# ML estimates for known or invented materials

Compound  Space group  Method  Remark  Result
MoSbMnFeO6(011) surface  Pc  an ML model of the study of adsorption in HSE06+D4 (starting from r²SCAN's structures)  -  HSE06+D4 adsorption energy of hydrogen -0.45 eV
CsLi6BiO6  R-3m  ML-DFT-r2SCAN  -  hole effective mass 2.53 m0
glassy Ge-doped SiO2 (24 cation % Ge)  -  ML-r²SCAN+rVV10  a learned potential made the glass  formation energy per atom -2.66 eV/atom
Ga2AsP–a-ScO1.29N0.14 interface  -  ML-r²SCAN with hybrid band edges  a learned potential made the glass; this method failed a lab check  conduction band lineup (Sc1O1.29N0.14 measured from Ga2AsP) 1.39 eV